Surrogate-model predictions for real and hypothetical materials (not calculations)

Zn₃Ru₂ [Pm3̄m] by ML-r2SCAN meta-GGA → room-temperature resistivity 21.8 uOhm cm
tetragonal erbium disilicide by ML-r2SCAN meta-GGA → room-temperature resistivity 23.3 uOhm cm